Output of a DFT surrogate for possibly hypothetical materials (not simulated directly)

ML-r2SCAN on a learned potential's paths run on cubic Mg1 O10 Pr2 Sc3 Zn3 (space group Fd-3m), Mg diffusing interstitially, ion charge: 2, path: the easiest finished: diffusion energy barrier = 1.02 eV
ML-r2SCAN meta-GGA run on orthorhombic La-Ru-Ga compound LaRuGa2 (space group Pnma), neutral Ru monovacancy, under ruthenium-rich conditions finished: defect formation enthalpy ΔH_f = 1.02 eV
ML-r2SCAN meta-GGA run on monoclinic Hf1 In1 N11 O7 Ti4 Zn12 (space group Pc) finished: B_0 = 150 GPa
ML-r2SCAN+rVV10 run on a-Ge46As12Se42 (remark: a learned potential made the glass) finished: volumetric mass density = 4.78 g/cm^3
ML-r2SCAN+rVV10 run on BL ZrNI (remark: this method failed a lab check) finished: ideal work of separation = 0.261 J m-2
ML-HSE06 + spin-orbit coupling run on In0.1875Ga0.8125As0.875P0.125/In0.25Al0.75As interface, (001) orientation, at the in-plane lattice constant of GaAs (remark: this method failed a lab check) finished: band offset VBM(first layer) − VBM(second layer) = 0.32 eV
an ML model of a dielectric-dependent hybrid + spin-orbit coupling run on β-Al0.5In0.5GaO3/β-In0.25Ga1.75O3 interface, (010) orientation, at the in-plane lattice constant of β-Al0.5Ga1.5O3 (remark: this method failed a lab check) finished: band offset VBM(first layer) − VBM(second layer) = 0.27 eV
ML-r2SCAN+U and HSE06 run on tetragonal YCrO4 (yttrium chromium oxide) (space group I4_122) finished: ε(0) = 13.4
ML-r2SCAN+rVV10 run on PbWO4(001)–Cu(111) interface (remark: this method failed a lab check) finished: work of separation W_sep = 0.65 J m-2
ML-r2SCAN+rVV10 with HSE06 band edges run on rhombohedral MoS2(0001)/SnWO4(010) junction finished: band offset VBM(film) − VBM(substrate) = -0.10 eV
ML-DFT (PBEsol) run on LaCu2Al3 (space group Fm-3) finished: ρ(300 K) = 25.4 μΩ-cm
ML-r2SCAN with HSE06 band edges run on rhombohedral La6WO12 (lanthanum tungsten oxide) (space group R-3), Sc substituting for La (remark: further charges may be stable) finished: charge-state transition level (1+/0) referenced to the VBM = 1.01 eV